{"compound": "V2CrCo3", "space_group": "R-3m", "method": "ML-r2SCAN", "plasma frequency [eV]": 2.8}
{"compound": "InFe8Cu24Au3", "space_group": "P-1", "method": "ML-r2SCAN", "plasma frequency [eV]": 4.4}
{"compound": "Zr4AgCu", "space_group": "Cmmm", "method": "ML-r2SCAN", "plasma frequency [eV]": 3.4}
{"compound": "Zr3Cu2", "space_group": "I4/mmm", "method": "ML-r2SCAN", "plasma frequency [eV]": 3.7}
{"compound": "Cr2Ge", "space_group": "P3_121", "method": "ML-r2SCAN", "plasma frequency [eV]": 1.5}
{"compound": "Y2NiGa3", "space_group": "Pmm2", "method": "ML-r2SCAN", "plasma frequency [eV]": 4.2}
{"compound": "Ba2Mg2Ga", "space_group": "Immm", "method": "ML-r2SCAN", "plasma frequency [eV]": 2.8}
{"compound": "Ti2Ni9Ga", "space_group": "P4/mmm", "method": "ML-r2SCAN", "plasma frequency [eV]": 2.3}
{"compound": "Sc8Fe9Ni12Pd6Au7", "space_group": "Imm2", "method": "ML-r2SCAN", "plasma frequency [eV]": 2.8}
{"compound": "Gd3Hf2V3Ga3Ni6", "space_group": "P42/mmc", "method": "ML-r2SCAN", "plasma frequency [eV]": 1.9}
{"compound": "LaVB4", "space_group": "Cmmm", "method": "ML-r2SCAN", "plasma frequency [eV]": 2.0}
{"compound": "V16SiC4", "space_group": "Pbcn", "method": "ML-r2SCAN", "plasma frequency [eV]": 1.9}
{"compound": "Zr3Al3CoAg", "space_group": "Pmc2_1", "method": "ML-r2SCAN", "plasma frequency [eV]": 2.2}
{"compound": "BaAg2Si2", "space_group": "Fddd", "method": "ML-r2SCAN", "plasma frequency [eV]": 3.6}
{"compound": "BaFeSb", "space_group": "Pnma", "method": "ML-r2SCAN", "plasma frequency [eV]": 1.0}
{"compound": "Au3Sn5", "space_group": "P4mm", "method": "ML-r2SCAN", "plasma frequency [eV]": 5.8}
{"compound": "Y5Ru2Sb", "space_group": "I4/mcm", "method": "ML-r2SCAN", "plasma frequency [eV]": 2.2}
{"compound": "Ta3AgO", "space_group": "Pm-3m", "method": "ML-r2SCAN", "plasma frequency [eV]": 4.9}
{"compound": "Mn9Al8Sn4", "space_group": "P3", "method": "ML-r2SCAN", "plasma frequency [eV]": 2.1}
{"compound": "NbMn5Pt6", "space_group": "Immm", "method": "ML-r2SCAN", "plasma frequency [eV]": 2.9}
{"compound": "CaMoN", "space_group": "P4/nmm", "method": "ML-r2SCAN", "intraband plasma energy at the r2SCAN level [eV]": 3.9}
{"compound": "HfAuZn", "space_group": "P-6m2", "method": "ML-r2SCAN", "plasma frequency [eV]": 5.3}
{"compound": "TaNi4Be", "space_group": "I4/mmm", "method": "ML-r2SCAN", "plasma frequency [eV]": 4.0}
{"compound": "LaMn2SnAs", "space_group": "I4mm", "method": "ML-r2SCAN", "plasma frequency [eV]": 1.5}